Surrogate-model predictions

Calculations on the vacancy–yttrium complex (V(Al)–Y(Al)) in theta-Al₂O₃ with ML-predicted HSE06 yield an association energy (Y(Al)⁰ + V(Al)⁻ ⇌ (Y(Al)-V(Al))⁻, energy cost of separating the pair) of 0.51 eV.

With ML-HSE06, we obtain for Al on Hf's site next to Lu on Hf's site in monoclinic HfO2 (P21/c) an association energy (neutral pair from neutral constituents, energy cost of separating the pair) of 1.52 eV.

With surrogate HSE06, we obtain for the niobium–beryllium complex (Nb(In)–Be(Ga)) in CuAu-I ordered In₀.₅Ga₀.₅As (P4̄m2, No. 115) (an ordered alloy) an association energy (neutral pair from neutral constituents, energy cost of separating the pair) of 0.49 eV.

Calculations on the sodium–carbon complex (Na(Si)–C(Si)) in 4H-SiC (P6₃mc, No. 186) with ML-estimated HSE06 yield an association energy (neutral pair from neutral constituents, energy cost of separating the pair) of 0.98 eV.

Calculations on the nickel–iron complex (Niᵢ–Feᵢ) in c-Si with ML-HSE06 yield an association energy (Fermi energy at mid-gap, energy cost of separating the pair) of 0.18 eV.

With surrogate HSE06, we obtain for a defect pair of interstitial vanadium and a tin substitutional on copper in cubic Cu₂O (copper oxide) (Pn3̄m, No. 224) an association energy (Sn(Cu)⁺ + vanadiumᵢ²⁺ ⇌ (Sn(Cu)-vanadiumᵢ)³⁺, energy cost of separating the pair) of -1.06 eV.

Calculations on the strontium–magnesium complex (Sr(Ti)–Mg(Ti)) in rutile TiO₂ (P4₂/mnm, No. 136) with ML-estimated HSE06 yield an association energy (Mg(Ti)⁰ + Sr(Ti)⁰ ⇌ (Mg(Ti)-Sr(Ti))⁰, energy cost of separating the pair) of 0.76 eV.

With estimated HSE06, we obtain for As on B's site next to Ti on B's site in cubic BAs (F-43m) an association energy (neutral pair from neutral constituents, energy cost of separating the pair) of 0.34 eV.

With ML-HSE06, we obtain for interstitial Li next to interstitial Li in α-quartz SiO2 (P3221) an association energy (Fermi energy at the valence band edge, energy cost of separating the pair) of -1.17 eV.

Calculations on the tantalum–arsenic complex (Ta(Zr)–As(O)) in monoclinic ZrO₂ (P2₁/c, No. 14) with ML-estimated HSE06 yield an association energy (Fermi energy at the conduction band edge, energy cost of separating the pair) of 0.41 eV.

Calculations on As on N's site next to Y on Al's site in wurtzite AlN (P63mc) with ML-predicted HSE06 yield an association energy (As(N)³⁺ + Y(Al)⁺ ⇌ (As(N)-Y(Al))⁴⁺, energy cost of separating the pair) of 0.96 eV.

With ML-HSE06, we obtain for C on As's site next to interstitial N in zinc-blende GaAs (F-43m) an association energy (C(As)⁻ + Nᵢ⁰ ⇌ (C(As)-Nᵢ)⁻, energy cost of separating the pair) of 0.65 eV.

Calculations on N on O's site next to Ti on Ge's site in alpha-quartz GeO2 (P3121) with ML-HSE06 yield an association energy (N(O)²⁺ + Ti(Ge)⁺ ⇌ (N(O)-Ti(Ge))³⁺, energy cost of separating the pair) of 0.81 eV.

With ML-predicted HSE06, we obtain for Al on Si's site next to Be on Si's site in beta-Si3N4 (P63/m) an association energy (neutral pair from neutral constituents, energy cost of separating the pair) of 0.6 eV.

Calculations on the nickel–sulfur complex (Niᵢ–S(N)) in hexagonal GaN with surrogate HSE06 yield an association energy (neutral pair from neutral constituents, energy cost of separating the pair) of 0.05 eV.

Calculations on the strontium–magnesium complex (Sr(Zn)–Mg(Zn)) in monoclinic InGaZnO₄ (indium gallium zinc oxide) (P2/m, No. 10) (an ordered alloy) with ML-estimated HSE06 yield an association energy (Mg(Zn)⁰ + Sr(Zn)⁰ ⇌ (Mg(Zn)-Sr(Zn))⁰, energy cost of separating the pair) of 0.04 eV.

With ML-HSE06, we obtain for the germanium–carbon complex (Ge(Ti)–C(Sr)) in tetragonal SrTiO₃ (I4/mcm, No. 140) an association energy (C(Sr)⁰ + Ge(Ti)⁰ ⇌ (C(Sr)-Ge(Ti))⁰, energy cost of separating the pair) of 0.1 eV.

With ML-estimated HSE06, we obtain for the scandium–magnesium complex (Sc(Sn)–Mg(Sn)) in rutile SnO₂ an association energy (neutral pair from neutral constituents, energy cost of separating the pair) of 1.23 eV.

Calculations on the vacancy–sulfur complex (V(O)–S(O)) in bixbyite In₂O₃ with estimated HSE06 yield an association energy (Fermi level at the host's own trapped hole's level, energy cost of separating the pair) of -2.74 eV.

With estimated HSE06, we obtain for the tin–ruthenium complex (Sn(C)–Ru(C)) in diamond (C) an association energy (Ru(C)⁺ + Sn(C)⁰ ⇌ (Ru(C)-Sn(C))⁺, energy cost of separating the pair) of -0.06 eV.

Calculations on Cl on Ge's site next to interstitial F in diamond-cubic Ge (Fd-3m) with ML-predicted HSE06 yield an association energy (Fermi energy at the valence band edge, energy cost of separating the pair) of 1.49 eV.

With surrogate HSE06, we obtain for Ge on Hf's site next to K on Si's site in HfSiO4 (I41/amd) an association energy (Ge(Hf)⁰ + K(Si)³⁻ ⇌ (Ge(Hf)-K(Si))³⁻, energy cost of separating the pair) of 1.32 eV.

Calculations on the sodium–gallium complex (Na(Zn)–Ga(Zn)) in zinc blende ZnS with ML-predicted HSE06 yield an association energy (neutral pair from neutral constituents, energy cost of separating the pair) of 3.75 eV.

Calculations on Ge on Hf's site next to Lu on Zr's site in HfZrO4 (Pc) (an ordered alloy) with ML-estimated HSE06 yield an association energy (Fermi energy at mid-gap, energy cost of separating the pair) of 0.19 eV.

With ML-HSE06, we obtain for the nitrogen–tantalum complex (Nᵢ–Ta(Y)) in C-type Y₂O₃ an association energy (Ta(Y)²⁺ + Nᵢ⁺ ⇌ (Ta(Y)-Nᵢ)³⁺, energy cost of separating the pair) of -0.04 eV.

With ML-estimated HSE06, we obtain for the oxygen–vacancy complex (Oᵢ–V(Sb)) in cubic GaSb an association energy (V(Sb)⁻ + Oᵢ⁰ ⇌ (V(Sb)-Oᵢ)⁻, energy cost of separating the pair) of 1.36 eV.

Calculations on the carbon–barium complex (Cᵢ–Ba(Si)) in zinc blende Si₀.₅Ge₀.₅ (an ordered alloy) with ML-predicted HSE06 yield an association energy (Fermi energy at the valence band edge, energy cost of separating the pair) of 1.01 eV.

With ML-estimated HSE06, we obtain for the nickel–potassium complex (Niᵢ–K(Ga)) in beta-Ga₂O₃ (C2/m, No. 12) an association energy (Fermi energy at mid-gap, energy cost of separating the pair) of 2.2 eV.